ZnCr₄S₈ in #160 was studied in ML-r²SCAN, where its ρλ along the most favorable axis equals 107 ×10⁻¹⁶ Ω m².